These calculated values have been blurred a little, so none is exact

1. c-Si, P_Si-Ni_i complex: approximate HSE06 E_B (neutral) 0.23 eV
2. monoclinic HfO2, complex of S replacing an O atom and Sc on the Hf site: approximate HSE06 (remark: the host may rearrange around S_O–Sc_Hf(+7); S_O–Sc_Hf(+7) may not be converged; S_O(+8) may not be converged; a level of S_O–Sc_Hf may be missing) complex binding energy for total charge +7 2.61 eV
3. 4H-SiC, B_Si-V_C pair: approximate HSE06 defect-pair binding energy for B_Si(-1) + v_C(+1) → B_Si–v_C(0) 1.6 eV
4. theta-Al2O3 (C2/m), N on O's site next to Si on Al's site: approximate HSE06 ε(+2/+1) referenced to the valence band edge 1.08 eV
5. HfZrO4 (Pc), 1NN complex of a single Al atom replacing Zr with the Sc_Hf substitutional defect, an ordered alloy: approximate HSE06 (remark: the host may rearrange around Al_Zr–Sc_Hf(0); Al_Zr–Sc_Hf can rearrange into a lower defect) 0/-2 charge-state transition energy above the VBM 1.53 eV
6. wurtzite AlN, Mg in place of one Al atom beside Ca substituting for Al: approximate HSE06 energy released by the reaction Ca_Al(0) + Mg_Al(-1) → Ca_Al–Mg_Al(-1) -0.03 eV
7. α-quartz SiO2, F_O substitution paired with Hf replacing a Si atom: approximate HSE06 (remark: the host may rearrange around F_O(0)) binding energy, neutral complex from neutral partners 0.37 eV